Estimates only: a machine-learned model predicted what each named method would give, and no value below is a calculation or measurement. Some random noise has been added.

With the ML-r2SCAN functional, the best-site segregation energy for the Pt interstitial at the buried interface of Sr (fcc)-covered Si(110) (remark: an idealized interface) works out to -3.3 eV.
ML-HSE06 puts the neutral binding energy (referenced to the two isolated neutral defects, positive if pairing is favoured) for one Bi atom in place of a host O atom and the Ag_i defect in adjacent positions in the polar orthorhombic HfO2 lattice at about 3.58 eV.
Turning to Rh(111) on Sr-ended SrHfO3(101) (orthorhombic perovskite structure) with 5.3e14 B atoms per square centimetre trapped beneath the film (remark: this method failed a lab check: a work of adhesion's change between two substrates), the ML-r2SCAN+rVV10 work of adhesion (energy per area to part the interface into relaxed surfaces, leaving the impurity where the energy is lower) amounts to 2.8 J/m².
System: a layer of Sn(100) on a substrate of anti-anatase-type Mo2N(100) with 7.9e14 B atoms per square centimetre sandwiched between them (remark: not checked against measurements); functional: ML-r2SCAN; relaxed work of separation (cost per unit area of detaching the film, with the impurity on the more favourable face): about 1.1 J/m².
In this work, the association energy (energy released on pairing, with all species neutral) for a defect pair in C (Fd-3m) with the Se-on-C substitution next to an extra vanadium atom between lattice sites at the ML-HSE06 level is about 1.7 eV.
Going by ML-r2SCAN, the interface segregation energy for Bi at a site normally held by Si located at the Si(001)/ZrW2 (relaxed from COD 1540828) boundary (remark: an idealized interface) should be about -1.5 eV.
Method: ML-HSE06; property: complex binding energy (sum of the two neutral formation energies minus that of the neutral pair); structure: a single Ru interstitial in the first coordination shell of a single Bi atom replacing As in BAs; value: 0.0 eV.
When Mn at an interstitial site as a nearest neighbour of Au occupying one Ge site in germanium is treated with ML-HSE06, the complex binding energy (sum of the two neutral formation energies minus that of the neutral pair) is 1.6 eV.
Using ML-HSE06, we find that the neutral binding energy (referenced to the two isolated neutral defects, positive if pairing is favoured) for the 1NN complex of the B interstitial with the Zn_Sn substitutional defect in rutile SnO2 is 4.63 eV.
Result for Pd(111)/Mo2C(111) (ζ-Fe2N structure) with N at an areal density of 11.2 nm^-2 between film and substrate (remark: this method has passed no lab check, and failed one on pairs that react), ML-r2SCAN+rVV10 level, relaxed work of separation (cost per unit area of detaching the film, with the impurity on the more favourable face): 2.20 J/m2.
If you need the relaxed film-substrate work of separation for an interface holding P at 6.3 atoms per nm² between Tl(0001) and scheelite-type BaWO4(001) (remark: this method failed a lab check: a work of adhesion's change between two substrates), ML-r2SCAN+rVV10 gives 0.3 J/m².
In the ML-r2SCAN+rVV10 description of an overlayer of Pt(001) on Re-ended ReB2(0001) (rhenium diboride structure) with an amount of Mn equivalent to 3/4 ML at the buried interface (remark: this method has passed no lab check, and failed one on pairs that react), the relaxed work of separation (cost per unit area of detaching the film, with the impurity on the more favourable face) is 5.7 J/m².
